magnesium scandium beryllium nitride (Mg₄ScBe₂N₅) [P1̄, No. 2]
functional: ML-DFT (r2SCAN)
hole mass: 1.4 m_e

AgAsS₂ [C2/c, No. 15]
functional: ML-DFT (r2SCAN)
hole mass: 1.3 m_e

rubidium potassium arsenide (RbK₂As) [Fm3̄m, No. 225]
functional: ML-r²SCAN+rVV10
hole mass: 1.7 m_e

Cs₃Re₂OCl₁₀ [I4/mmm, No. 139]
functional: ML-r²SCAN+U
hole mass: 8 m_e

K₂Sc₂O(BO₃)₂ [P321, No. 150]
functional: ML-DFT (r2SCAN)
hole mass: 4 m_e

potassium tantalum chloride (K₂Ta₃Cl₉) [C2/m, No. 12]
functional: ML-r²SCAN+rVV10
hole mass: 5 m_e

thallium niobium ruthenium oxide (TlNbRu₂O₈) [Pnma, No. 62]
functional: ML-DFT (r2SCAN)
hole mass: 3.1 m_e

Ca₄Mg₆Si₂Ge₃O₂₀ [Pc, No. 7]
functional: ML-DFT (r2SCAN)
hole mass: 12 m_e

Cr2Rh4O9 [C2/c]
functional: ML-r²SCAN+U
hole mass: 5 m_e

Ac(OH)Br2 [P21/m]
functional: ML-r²SCAN+rVV10
hole mass: 1.7 m_e

CsCaClF₂ [P4mm, No. 99]
functional: ML-r²SCAN+rVV10
hole mass: 4 m_e

C₁₀H₁₆O₂ [P2₁, No. 4]
functional: ML-r²SCAN+rVV10
hole mass: 8 m_e

Ge₁₀H₁₄O₃S₂ [Pmmn, No. 59]
functional: ML-r²SCAN+rVV10
hole mass: 1.5 m_e

CaTi4O8 [P-1]
functional: ML-r²SCAN+U
hole mass: 7 m_e

lithium yttrium plutonium oxide (Li₂YPuO₆) [R3̄, No. 148]
functional: ML-DFT (r2SCAN)
hole mass: 3 m_e

BaGe2Se3 [Immm]
functional: ML-r²SCAN+rVV10
hole mass: 0.30 m_e

Hg10H12N4O5 [P-1]
functional: ML-r²SCAN+rVV10
hole mass: 1.2 m_e

sodium strontium bromide (NaSrBr₃) [R3c, No. 161]
functional: ML-DFT (r2SCAN)
hole mass: 6 m_e

zinc cadmium telluride (ZnCd₄Te₅) [P3̄, No. 147]
functional: ML-r²SCAN+rVV10
hole mass: 0.7 m_e

Al₄GeS₄ [Pa3̄, No. 205]
functional: ML-r²SCAN, averaged at 300 K, over all directions
mean hole mass: 2.0 mₑ

SrTi6Tc3SeO21 [P1]
functional: ML-DFT (r2SCAN)
hole mass: 16 m_e

neodymium thulium oxide (Nd₃TmO₆) [R3̄, No. 148]
functional: ML-DFT (r2SCAN)
hole mass: 5 m_e

lithium tantalum chloride (LiTaCl₅) [C2/c, No. 15]
functional: ML-r²SCAN+rVV10
hole mass: 13 m_e

Ni₂VRe₂AsO₁₄ [P3̄1c, No. 163]
functional: ML-r²SCAN+U+rVV10
hole mass: 6 m_e